Output of a DFT surrogate for known or invented materials (not calculations):

## Bi4Br3FHg4O8 (R-3)
ML-r2SCAN and r2SCAN+rVV10 results
ionic contribution to the dielectric constant: 19.9

## Ge4OSe3 (Pmn2_1)
ML-r2SCAN+rVV10 shifted to the HSE06 gap results
direct absorption edge (α = 10 μm⁻¹): 1.77 eV

## Al18Co2ScSi4Ti (I4/mcm)
ML-PBEsol results
elastic modulus: 153 GPa

## CuF7Na3 (P4/mbm)
ML-r2SCAN results
ρλ figure of merit along the worst transport axis: 181 ×10⁻¹⁶ Ω m²

## NbO11P2TiV (P4mm)
ML-r2SCAN+U results
stiffness matrix element C33: 246 GPa

## Ni36W29P28B7 metallic glass
ML-r2SCAN results
remark: a learned potential made the glass
average atomic coordination: 10.6

## CuO4PtSr (Imma)
ML-r2SCAN with spin–orbit coupling results
SOC-corrected r2SCAN band gap: 0.91 eV

## F9Lu2Rb3 (R-3c)
ML-r2SCAN+rVV10 results
first-moment Debye temperature: 388 K

## CrO6RhSr (P312)
ML-r2SCAN+U shifted to the HSE06 gap results
direct-transition absorption coefficient α(589 nm): 30.4 per μm

## B15K7O30SrY2 (R32)
ML-r2SCAN results
speed of sound (longitudinal): 5.18 km/s

## Ir2Lu2O7 (Fd-3m)
ML-r2SCAN results
remark: probably metallic, and in good metals electrons carry most of the heat
theoretical minimum κ_L: 1.26 W m⁻¹ K⁻¹

## Au2CsK (Amm2)
ML-r2SCAN results
vibrational Helmholtz energy A_vib at 298 K: -96 meV/atom

## La3GeAlS7 (P63)
ML-r2SCAN results
effective d_33 along the optimum direction: 31.5 pC/N

## AlBaF5 (Pna2_1)
ML-r2SCAN results
k²_max (thickness-shear mode): 4.8 %

## Zn4In2Cu4Ni7 (R3m)
ML-r2SCAN results
ε_1 at 633 nm: -8.2

## Mo5Si2 (Pm)
ML-r2SCAN results
visible light transmittance of a 10 nm film: 14.9 %

## Al0.0625Ga0.9375As0.5625Sb0.4375/indium phosphide, coherently strained to (001)-oriented InP
ML-HSE06 with spin–orbit coupling results
estimated band gap of the second layer: 1.38 eV

## InAl3Te6 (Pm)
ML-r2SCAN shifted to the HSE06 gap results
index of refraction at 589 nm: 3.14

## AgCu2Pd6 (Fmmm)
ML-r2SCAN results
stiffness matrix element C44: 77.5 GPa

## Fe4I16Pb2RbTl (P-6)
ML-HSE06 results
estimated direct gap E_g^dir: 2.02 eV

## SrLuKS3 (R3)
ML-r2SCAN results
hole effective mass along the c axis: 2.27 mₑ

## NaTi8Cr8N3O15 (P1)
ML-r2SCAN results
μ_0M_s: 0.012 T

## I4/mcm pentamolybdenum trisilicide (110)/R-3m B6Sb (10-11)
ML-r2SCAN+rVV10 with HSE06 band edges results
remark: this method failed a lab check
hole barrier height: 1.79 eV

## Fr2H5Ir (I4mm)
ML-HSE06 results
estimated E_g (with SOC): 3.10 eV

## Ag4MnS7Si2 (C2)
ML-r2SCAN results
DOS effective mass m_d* of the conduction band: 0.29 mₑ

## AuO2PtRb5 (P4/mmm)
ML-r2SCAN+rVV10 results
imaginary part of the dielectric constant due to interband transitions at 3 eV: 1.30

## Ca6In9Sm2Ti (I4_1/a)
ML-r2SCAN results
imaginary part of the dielectric constant due to interband transitions at 1.5 eV: 25.6

## F5MnSr (C2/c)
ML-r2SCAN+U and HSE06 results
normal-incidence reflectance below the band gap: 0.0341

## Co6FeNi3 (P4/mmm)
ML-r2SCAN results
cohesive energy with SOC: 4.64 eV atom⁻¹

## Ca3HgO12Ti4 (Amm2)
ML-r2SCAN results
Ranganathan–Ostoja-Starzewski anisotropy index: 0.32

## Y6Mg9V4Ga3Fe2Ir8 (P-1)
ML-r2SCAN results
Ranganathan–Ostoja-Starzewski anisotropy index: 0.62

## MgO6SiY2 (P2_1), at a temperature of 300 K
ML-r2SCAN results
κ_L at 100 nm grain size: 2.86 W m⁻¹ K⁻¹